Machine-learning estimates, not calculations

compound  method  remark  work of separation [J/m²]
Fm-3m Co2FeAl(111) on I-42d MgGeAs2(110)  estimated r²SCAN+rVV10  this method failed a lab check: work of separation  2.58
CuGaO2(01-12) on top of PbSe(110)  estimated r²SCAN+rVV10  -  0.81
hexagonal Co(0001) on top of PtTe2(0001)  estimated r²SCAN+rVV10  -  1.72
NiSi2(111) on top of Ag2O3(010)  estimated r²SCAN+rVV10  this method failed a lab check: work of separation  6.47
MoP(10-10) on top of tetragonal HfO2(001)  estimated r²SCAN+rVV10  this method failed a lab check: work of separation  0.74
Ag(001) on TiSi-ended Ti5Si3(10−11) (Mn5Si3 structure)  estimated r²SCAN+rVV10  this method has passed no lab check, and failed one on pairs that react  2.3
Mo2C(010) on top of Ca4As2O(101)  estimated r²SCAN+rVV10  this method failed a lab check: work of separation  1.91
P-3m1 HfTe2(0001) on Cmcm Ta3N5(001)  estimated r²SCAN+rVV10  this method failed a lab check: work of separation  0.6
TbHg(100) on top of GdNbO4(010)  estimated r²SCAN+rVV10  this method failed a lab check: work of separation  1.89
TaNi3(100) on top of TaO2(100)  estimated r²SCAN+rVV10  -  2.59
V2AlC(0001) on top of Mo3Ge(110)  estimated r²SCAN+rVV10  -  4.99
P6/mmm FeSn(0001) on P63/mmc Pt2B(10-10)  estimated r²SCAN+rVV10  -  3.12
NbTe2(20-1) on top of Zr3AlN(021)  estimated r²SCAN+rVV10  -  1.77
CaF2(111) on top of AgTcO4(101)  estimated r²SCAN+rVV10  -  0.51
Mo2B(001) on top of MgAu(110)  estimated r²SCAN+rVV10  -  3.05
Ta(111) on top of LaMg3(111)  estimated r²SCAN+rVV10  -  2.89
Co(0001)–zircon-structured HfSiO4(101) interface  estimated r²SCAN+rVV10  this method failed a lab check: a work of adhesion's change between two substrates  1.33
monoclinic Al2O3(100) on top of SrCN2(01-12)  estimated r²SCAN+rVV10  -  0.97
Pnma Ca2Ge(001) on P-3m1 AgScSe2(10-12)  estimated r²SCAN+rVV10  -  1.2
Pd(100) on top of Bi12SiO20(100)  estimated r²SCAN+rVV10  this method failed a lab check: work of separation  1.43
Fm-3m Rb2TeCl6(111) on R-3m SnSb2Te4(0001)  estimated r²SCAN+rVV10  -  0.21
ZrB2(11-20) on top of CaF2(110)  estimated r²SCAN+rVV10  this method failed a lab check: work of separation  1.06
ZnSiAs2(101) on top of AlAs(110)  estimated r²SCAN+rVV10  -  0.9
ZrGe(001) on top of PtGe(001)  estimated r²SCAN+rVV10  -  2.07